Learned estimates of DFT results for known or invented materials

Task: estimate the ML-r2SCAN+rVV10 result for CaMg6Bi3Te9F5 [P1].
Answer: atomization energy per atom 3.63 eV per atom

Q: What does ML-r2SCAN give for CuGaAl4S8 [F-43m]?
A: The vibrational contribution to the free energy at 298 K is 17 meV atom⁻¹.

Task: estimate the ML-r2SCAN result for Mn5B2 [Cmmm, no. 65].
Answer: abs((N_↑ − N_↓)/(N_↑ + N_↓)) at E_F 1.1 %

Task: estimate the ML-r2SCAN result for SrSn2O4 [P212121, no. 19].
Answer: predicted direct band gap 2.43 eV

Q: What does ML-r2SCAN give for Mg4PdIn [P21/m, no. 11]?
A: The lowest volume plasmon energy E_p is 11.1 eV.

Task: estimate the ML-HSE06 result for BaZr(PO4)2 [P-3m1].
Answer: RI 1.67

Task: estimate the ML-r2SCAN+U result for HoNiB3O7 [Aem2, no. 39] (remark: 4f moments left out).
Answer: T_ord (mean field) 18.4 K

Task: estimate the ML-r2SCAN+rVV10 result for SrH2PbO2F2 [P-1, no. 2].
Answer: average phonon frequency 584 cm⁻¹

Task: estimate the ML-r2SCAN result for Ca3(PO4)2 [P-1, no. 2].
Answer: phonon cut-off frequency ν_max 1167 cm⁻¹

Task: estimate the ML-r2SCAN+rVV10 with HSE06 band edges result for a La(111) [Fm-3m]/BAs(110) [F-43m] stack (remark: this method failed a lab check).
Answer: p-type barrier height 0.43 eV

Task: estimate the ML-r2SCAN result for Li4UO2(CO3)3 [Cc, no. 9].
Answer: energy of the next conduction band above the lowest one 0.02 eV

Task: estimate the ML-r2SCAN result for ScAgAuAl [F-43m] (remark: probably metallic, and in good metals electrons carry most of the heat).
Answer: lower limit of lattice thermal conductivity 0.633 W/mK

Task: estimate the ML-r2SCAN+rVV10 with HSE06 band edges result for the AgCd2GaS4(100) [Pmn21]/K3AuO(100) [Pm-3m] heterojunction.
Answer: conduction-band edge of AgCd2GaS4 above that of K3AuO -0.39 eV

Task: estimate the ML-r2SCAN result for LiY4Zn3 [I4/mmm, no. 139].
Answer: hydrostatic bulk modulus 55 GPa

Task: estimate the ML-r2SCAN result for NiPd2Te2 [C2, no. 5].
Answer: elastic modulus 80 GPa

Task: estimate the ML-HSE06 + spin-orbit coupling result for the InAs/Zn0.625Cd0.375S0.0625Se0.625Te0.3125 heterojunction, (110) orientation, at the in-plane lattice constant of GaSb.
Answer: predicted E_g(Zn0.625Cd0.375S0.0625Se0.625Te0.3125) 1.25 eV